Neural-network predictions for known or invented materials (not calculations)

crystal; symmetry; case; functional; remark; result
Ga₀.₄₃₇₅In₀.₅₆₂₅As/Al₀.₁₂₅Ga₀.₈₇₅As₀.₁₈₇₅Sb₀.₈₁₂₅ heterojunction, pseudomorphic on In₀.₃₇₅Al₀.₆₂₅As(001); -; -; ML-HSE06 + SOC; this method failed a lab check; valence-band edge of the first layer above that of the second layer -0.7 eV
cubic Hf₃Rh; Pm3̄n; Rh_Hf–Hf_Rh double antisite, charge: 0; ML-r2SCAN meta-GGA; -; energy cost of swapping two nearby atoms 1.4 eV
(011) orthorhombic NbOSb surface; Pnma; -; ML-r2SCAN meta-GGA; -; vacuum work function 4.5 eV
trigonal Tb₄Ge₃Se₃N₆; P3̄m1; -; ML-r2SCAN meta-GGA; -; electron effective mass m* 0.3 m0
amorphous Zr49La24Nb16Bi11 oxide; -; -; ML-r²SCAN+rVV10; a learned potential made the glass; Young's modulus 101 GPa
glassy silicon-arsenic-tellurium-selenium (20 at.% Si, 36 at.% As, 36 at.% Te and 8 at.% Se); -; -; ML-HSE06 hybrid DFT; a learned potential made the glass; estimated gap without tail states 1.7 eV
(211) cubic TiRu₃ surface; Pm3̄m; -; ML-r2SCAN meta-GGA; -; surface energy per unit area 2.6 J/m2
monoclinic BiTl₂SbS₄; Cm; -; ML-r²SCAN+D4; -; bulk elastic modulus 28 GPa
monoclinic NaSF₅; Cc; -; ML-HSE06 hybrid DFT; -; electronic dielectric constant 1.9
(110) cubic MnGa₄ surface; Im3̄m; -; ML-RPBE; -; RPBE Ead(OH) -0.6 eV
(001) tetragonal LaNb₁₂ surface; I4/mmm; -; ML-r2SCAN meta-GGA; -; DFT-r2SCAN CO adsorption energy -3.2 eV
(101) orthorhombic NdAlO₃ surface; Pnma; from the bulk band edges; ML-r2SCAN meta-GGA; 4f levels left out; ionization energy 6.1 eV
orthorhombic Sr₄CoNbO₈; Cmmm; at T = 300 K; ML-r²SCAN+U; -; isotope-pure lattice thermal conductivity (LTC) 7 W/(m·K)
tetragonal LaRh₂Ge₂; I4/mmm; -; ML-r2SCAN meta-GGA; -; orientation-averaged linear expansion coefficient α(300 K) 10 ppm/K
orthorhombic Sr₆HoSn₄RuO₁₇; C222₁; -; ML-HSE06 hybrid DFT; 4f levels left out; estimated bandgap energy 2.3 eV
calcium stannate/lanthanum scandate heterojunction, pseudomorphic on KTa₀.₂₅Nb₀.₇₅O₃(001); -; -; an ML model of a dielectric-dependent hybrid + SOC; this method failed a lab check; conduction-band edge of the second layer above that of the first layer 2.2 eV
zirconium nitride (100)–ML molybdenum diselenide interface; -; -; ML-r²SCAN+rVV10; -; unrelaxed work of adhesion 1.1 J/m2
Ga₀.₇₅Al₀.₂₅N/Mg₀.₃₁₂₅Cd₀.₀₆₂₅Zn₀.₆₂₅O heterojunction, pseudomorphic on Cd₀.₀₆₂₅Zn₀.₉₃₇₅O(101̄0); -; -; ML-HSE06 + SOC; this method failed a lab check; valence-band edge of the first layer above that of the second layer 0.2 eV
monoclinic AgMn(MoO₄)₂; C2/m; -; ML-r2SCAN meta-GGA; -; hole effective mass 9 m0
CsLuP4O12; C2/c; -; ML-r2SCAN meta-GGA; without LO-TO splitting; highest optical phonon frequency at Γ 1330 cm-1
(112) orthorhombic NbMo₂B₄ surface; Immm; -; ML-r2SCAN meta-GGA; -; surface energy per unit area 2.4 J/m2
amorphous Ge26Ga47Te27; -; -; ML-r²SCAN+rVV10; a learned potential made the glass; density 5.4 g/cc
orthorhombic Cu₅ZnIrV₆O₂₃; Ama2; -; ML-r²SCAN+U+rVV10; -; bulk elastic modulus 85 GPa
VOF3; P41; -; ML-r2SCAN meta-GGA; -; estimated bandgap energy 3.6 eV